These calculated values have been blurred a little, so none is exact.

As for Mn migration by the interstitial mechanism in GeO2 (P42/mnm, rutile, charge +3, unpaired electrons: 4), the Em along [0 0 1] with approximate r2SCAN comes out at about 0.85 eV.
The approximate r2SCAN prediction for the E_seg per defect of a Σ5(310) boundary in Mo with S segregated interstitially at both position 1 and position 2 is -2.50 eV.
Using approximate HSE06, we find that the binding energy of the complex for Fermi level at the conduction band minimum (positive = bound) for the Si–P complex (Si_Ga–P_N) in GaN is about 0.05 eV.
Using approximate r2SCAN, we find that the E_seg per defect for a (11-22) grain boundary in Ru with O in hole 1 and its roomy atom taken out and its tight atom taken out is about -1.2 eV.
Q: What is the approximate HSE06 (0/−2) transition level below the conduction band for the F–Sc complex (F_i–Sc_Si) in 4H-CSi (P6_3mc)? A: about 1.87 eV.
We consider the AlP/Al0.375Ga0.625P heterojunction (substrate: AlP(001)), for which the approximate HSE06 with spin–orbit coupling conduction band discontinuity ΔEc (positive if higher in Al0.375Ga0.625P) is about 0.49 eV.
Within the approximate HSE06 with spin–orbit coupling approximation, the conduction band discontinuity ΔEc (positive if higher in Si0.5Ge0.5) for Si0.71875Ge0.28125/Si0.5Ge0.5 on Si0.5Ge0.5(110) takes the value about 0.18 eV.
For reference, the approximate r2SCAN energy on the substitutional site in the first atomic layer of Si relative to the main interface site for Bi in place of Ge or Si at the interface of Si0.5Ge0.5 on Si(110) (1.19×10¹⁴ per cm²) (remark: the alloy is an ordered stand-in) is 0.1 eV.
For diffusion of the Y_B-V_B complex in zinc-blende AsB (F-43m, -3 charge state) (remark: In r2SCAN the search met a form with two or more host atoms on other elements' sites, 1.8 eV under the path's top), the ΔEm for 3D migration at the approximate r2SCAN level of theory is about 4.11 eV.
If you need the highest solute-jump saddle-point energy Esp for diffusion of the Hf_Ga-V_Ga complex in AsGa (-2 charge state), approximate HSE06 gives about 0.6 eV.
